These calculated values have been blurred a little, so none is exact

polar orthorhombic HfO2 (#29), complex formed by a Si-for-Hf substitution and a H interstitial defect
functional: approximate HSE06 hybrid DFT
pair binding energy (n-type limit, E_F = E_c, energy cost of separating the pair): -0.69 eV

4H-SiC, complex formed by a B-for-Si substitution and a S-for-C substitution
functional: approximate HSE06 hybrid DFT
pair binding energy (B_Si (q = -1) + S_C (q = +2) -> (B_Si–S_C) (q = +1), energy cost of separating the pair): 2.28 eV

wurtzite GaN, complex formed by a Zn-for-Ga substitution and a missing Ga atom
functional: approximate HSE06 hybrid DFT
remark: Zn_Ga–v_Ga(0) can rearrange into a lower defect; the host may rearrange around Zn_Ga–v_Ga(0); Zn_Ga–v_Ga can rearrange into a lower defect
pair binding energy (Zn_Ga (q = -1) + v_Ga (q = +1) -> (Zn_Ga–v_Ga) (q = 0), energy cost of separating the pair): 0.84 eV